Approximate values from a learned model for known or invented materials (not first-principles results).

When melt-quenched amorphous MoWTe (atomic ratio Mo:W:Te = 71:20:9) is calculated with ML-r2SCAN (remark: a learned potential made the glass; the modulus is about 15% above a fully relaxed glass's), the modulus of elasticity is 153 GPa.

When melt-quenched amorphous Y–Ti–O–N (28.3 at.% Y, 10.5 at.% Ti, 56.9 at.% O and 4.3 at.% N) is calculated with ML-r2SCAN+rVV10 (remark: a learned potential made the glass), the modulus of elasticity is 116 GPa.

When melt-quenched amorphous AsTeSe (atomic ratio As:Te:Se = 37:16:47) is calculated with ML-r2SCAN+rVV10 (remark: a learned potential made the glass), the modulus of elasticity is 16 GPa.

We ran ML-r2SCAN+rVV10 on melt-quenched amorphous Ta–Zn–O (27.7 at.% Ta, 1.5 at.% Zn and 70.8 at.% O) (remark: a learned potential made the glass) and found that its modulus of elasticity is 93 GPa.

When a-ZnBiB (atomic ratio Zn:Bi:B = 62:15:23) is calculated with ML-r2SCAN (remark: a learned potential made the glass; the modulus is about 15% above a fully relaxed glass's), the modulus of elasticity is 60 GPa.

When amorphous Hf26Se59S15 is calculated with ML-r2SCAN+rVV10 (remark: a learned potential made the glass), the modulus of elasticity is 36 GPa.

We ran ML-r2SCAN+rVV10 on melt-quenched amorphous BCN:H (64 at.% B, 25 at.% C, 8 at.% N and 3 at.% H, 2.337 g/cc) (remark: a learned potential made the glass) and found that its modulus of elasticity is 301 GPa.

When melt-quenched amorphous Hf–Al–O–N (30 at.% Hf, 8.9 at.% Al, 36.7 at.% O and 24.4 at.% N) is calculated with ML-r2SCAN+rVV10 (remark: a learned potential made the glass), the modulus of elasticity is 166 GPa.

We ran ML-r2SCAN+rVV10 on amorphous In37Te63 (remark: a learned potential made the glass) and found that its modulus of elasticity is 26 GPa.

When melt-quenched amorphous Pb–La–Zr–Ti–O (27 at.% Pb, 7 at.% La, 5.7 at.% Zr, 3.9 at.% Ti and 56.5 at.% O) is calculated with ML-r2SCAN+rVV10 (remark: a learned potential made the glass), the modulus of elasticity is 43 GPa.

We ran ML-r2SCAN on a-Mo9Ba (remark: a learned potential made the glass; the modulus is about 15% above a fully relaxed glass's) and found that its modulus of elasticity is 94 GPa.

When melt-quenched amorphous Hf–Zr–Al–Si–O–N (11.4 at.% Hf, 11.4 at.% Zr, 9.2 at.% Al, 4.8 at.% Si, 51.1 at.% O and 12 at.% N) is calculated with ML-r2SCAN+rVV10 (remark: a learned potential made the glass), the modulus of elasticity is 144 GPa.

We ran ML-r2SCAN+rVV10 on melt-quenched amorphous GeSiPTe (atomic ratio Ge:Si:P:Te = 24:17:13:46) (remark: a learned potential made the glass) and found that its modulus of elasticity is 27 GPa.

We ran ML-r2SCAN+rVV10 on melt-quenched amorphous GeSbSeS (atomic ratio Ge:Sb:Se:S = 32:26:14:28) (remark: a learned potential made the glass) and found that its modulus of elasticity is 30 GPa.

When amorphous Ge22P5Te73 is calculated with ML-r2SCAN+rVV10 (remark: a learned potential made the glass), the modulus of elasticity is 20 GPa.

We ran ML-r2SCAN+rVV10 on melt-quenched amorphous Al–Zr–Nb–O (26.5 at.% Al, 8.6 at.% Zr, 2.2 at.% Nb and 62.6 at.% O) (remark: a learned potential made the glass) and found that its modulus of elasticity is 148 GPa.

We ran ML-r2SCAN+rVV10 on melt-quenched amorphous Hf–Zr–Sc–O (14.1 at.% Hf, 13.4 at.% Zr, 6.9 at.% Sc and 65.5 at.% O) (remark: a learned potential made the glass) and found that its modulus of elasticity is 143 GPa.

We ran ML-r2SCAN+rVV10 on amorphous As34Nb19Ge9Te38 (remark: a learned potential made the glass) and found that its modulus of elasticity is 32 GPa.

We ran ML-r2SCAN+rVV10 on amorphous Cr43Al37Ga20 oxide (remark: a learned potential made the glass) and found that its modulus of elasticity is 81 GPa.

We ran ML-r2SCAN on a-CrScB (atomic ratio Cr:Sc:B = 68:11:21) (remark: a learned potential made the glass; the modulus is about 15% above a fully relaxed glass's) and found that its modulus of elasticity is 133 GPa.

We ran ML-r2SCAN+rVV10 on melt-quenched amorphous GeSeS (atomic ratio Ge:Se:S = 32:28:40) (remark: a learned potential made the glass) and found that its modulus of elasticity is 15 GPa.

When amorphous Ga55Fe32Ir13 is calculated with ML-r2SCAN (remark: a learned potential made the glass; the modulus is about 15% above a fully relaxed glass's), the modulus of elasticity is 105 GPa.

When a-FeMoZrSi (atomic ratio Fe:Mo:Zr:Si = 32:27:14:27) is calculated with ML-r2SCAN (remark: a learned potential made the glass; the modulus is about 15% above a fully relaxed glass's), the modulus of elasticity is 157 GPa.

We ran ML-r2SCAN+rVV10 on melt-quenched amorphous Zn–Sn–Ge–O (18.6 at.% Zn, 11.9 at.% Sn, 9.1 at.% Ge and 60.5 at.% O) (remark: a learned potential made the glass) and found that its modulus of elasticity is 99 GPa.